A fitted model's guesses.

We ran ML-DFT-r2SCAN on the (21-30) surface of Mg4P6N12Sb (P63mc) and found that its surface energy is 1.39 J m⁻². We ran ML-r2SCAN+rVV10 on bilayer CdPSe3 (remark: this method failed a lab check) and found that its reversible work of separation per unit interface area is 0.249 J m⁻². We ran ML-DFT-r2SCAN on Ti3MoN (P2_1/m) and found that its E_f is -0.82 eV/atom. When the O self-interstitial in C16H17ClO2Sn (Cc) (defect formation energy minimized over growth conditions) is calculated with ML-r2SCAN+rVV10 with HSE06 band edges (remark: further charges may be stable), the formation energy for E_F in the middle of the band gap is 2.02 eV. When a (311) slab of FeRu2 (Fd-3m) is calculated with ML-DFT-PBEsol, the surface energy is 2.87 J m⁻². When the In0.625Ga0.375As0.4375P0.5625/CdxMg1−xSe (x = 0.3125) heterojunction grown on InP(110) is calculated with ML-HSE06+SOC (remark: this method failed a lab check), the band offset CBM(Cd0.3125Mg0.6875Se) − CBM(In0.625Ga0.375As0.4375P0.5625) is 0.54 eV. We ran ML-DFT-r2SCAN on AlGeTe3 (R-3) and found that its hole effective mass m_h* is 0.60 m0. When the ZrS3 monolayer/graphite interface is calculated with ML-r2SCAN+rVV10 with HSE06 band edges (remark: this method failed a lab check), the E_c − E_F at the interface is 0.16 eV. We ran an ML model of the study of a defect (r2SCAN, against HSE06's band edges) on interstitial H in LuCuO3 (P-1) (remark: further charges may be stable) and found that its defect formation energy for a midgap Fermi level, minimized over the allowed atomic chemical potentials is 0.22 eV. When Si0.7Al0.3O0.586N0.843 glass is calculated with ML-r2SCAN+rVV10 (remark: a learned potential made the glass), the formation energy relative to the pure elements is -1.84 eV/atom. We ran ML-DFT-r2SCAN on InAs(001) contacted by HfB2 and found that its γ_int is 1.81 J m⁻². When the arsenene monolayer/Tl(0001) interface is calculated with ML-r2SCAN+rVV10, the rigid work of separation is 0.48 J m⁻². We ran ML-DFT-r2SCAN on TaGe2 on 6H-SiC(0001) and found that its γ_int is 2.26 J m⁻². When the TiTe2(0001) (P-3m1)/PrSF(001) (P4/nmm) interface is calculated with ML-r2SCAN+rVV10 with HSE06 band edges (remark: this method failed a lab check; 4f levels left out), the E_c − E_F at the interface is 0.39 eV. When Sr16Mn6NiPt (R-3m) is calculated with ML-r2SCAN+rVV10, the E_f is 0.03 eV/atom. When monolayer ZrS3 on Ni(111) is calculated with ML-r2SCAN+rVV10 with HSE06 band edges (remark: this method failed a lab check), the E_c − E_F at the interface is 0.25 eV.